ML-HSE06 with spin–orbit coupling predicts that AlAsSb (Sb fraction 0.4375)/Al0.5Ga0.5As0.25Sb0.75 on a (110) InP substrate has an estimated band gap of Al0.5Ga0.5As0.25Sb0.75 of 1.05 eV.

ML-HSE06 with spin–orbit coupling gives InGaAs (In fraction 0.9375)/InAsP (P fraction 0.6875) on a (001) GaAs0.8125Sb0.1875 substrate an estimated band gap of InAs0.3125P0.6875 of 1.05 eV.

ML-HSE06 with spin–orbit coupling gives InAlAs (In fraction 0.5625)/CdSTe (Te fraction 0.25) on a (110) InP substrate an estimated band gap of CdS0.75Te0.25 of 1.40 eV.

ML-HSE06 with spin–orbit coupling predicts that Al0.375Ga0.625As/Al0.625Ga0.375As on Ge(110) has an estimated band gap of Al0.625Ga0.375As of 1.95 eV.

ML-HSE06 with spin–orbit coupling predicts that HgCdSe (Hg fraction 0.1875)/CdMgSe (Cd fraction 0.125) on a (110) CdSe0.75Te0.25 substrate has an estimated band gap of Cd0.125Mg0.875Se of 2.56 eV.

ML-HSE06 with spin–orbit coupling predicts that AlPSb (Sb fraction 0.625)/AlP on a (001) InP substrate has an estimated band gap of AlP of 1.44 eV.

ML-HSE06 with spin–orbit coupling gives Zn0.9375Mg0.0625S0.25Te0.75/AlAs0.3125Sb0.6875 on MgS0.6875Se0.3125(110) an estimated band gap of AlAs0.3125Sb0.6875 of 1.01 eV.

ML-HSE06 with spin–orbit coupling predicts that AlAsSb (Sb fraction 0.8125)/GaAsP (P fraction 0.4375) on a (001) InP substrate has an estimated band gap of GaAs0.5625P0.4375 of 0.83 eV.

ML-HSE06 with spin–orbit coupling gives InAlAs (In fraction 0.125)/InGaP (In fraction 0.5) on a (001) ZnTe substrate an estimated band gap of In0.5Ga0.5P of 0.83 eV.

ML-HSE06 with spin–orbit coupling gives GaAsP (P fraction 0.125)/ZnMgSe (Zn fraction 0.875) on a (001) Al0.5625Ga0.4375P substrate an estimated band gap of Zn0.875Mg0.125Se of 2.32 eV.

ML-HSE06 with spin–orbit coupling gives GaAs/In0.375Ga0.625P on Al0.75Ga0.25As(001) an estimated band gap of In0.375Ga0.625P of 1.93 eV.

ML-HSE06 with spin–orbit coupling gives SiGe (Ge fraction 0.75)/ZnCdS (Zn fraction 0.4375) on a (110) Ge substrate an estimated band gap of Zn0.4375Cd0.5625S of 2.46 eV.

ML-HSE06 with spin–orbit coupling gives InGaAs (In fraction 0.875)/InAlAs (In fraction 0.625) on a (001) In0.75Al0.25As substrate an estimated band gap of In0.625Al0.375As of 1.05 eV.

ML-HSE06 with spin–orbit coupling predicts that CdSTe (Te fraction 0.8125)/Hg0.375Cd0.625S0.25Te0.75 on a (110) CdTe substrate has an estimated band gap of Hg0.375Cd0.625S0.25Te0.75 of 0.410 eV.

ML-HSE06 with spin–orbit coupling predicts that GaAlAs (Ga fraction 0.5)/In0.1875Al0.3125Ga0.5As on a (001) In0.375Al0.625As substrate has an estimated band gap of In0.1875Al0.3125Ga0.5As of 1.27 eV.

ML-HSE06 with spin–orbit coupling predicts that MgS0.125Se0.0625Te0.8125/HgCdTe (Hg fraction 0.4375) on a (001) CdTe substrate has an estimated band gap of Hg0.4375Cd0.5625Te of 0.503 eV.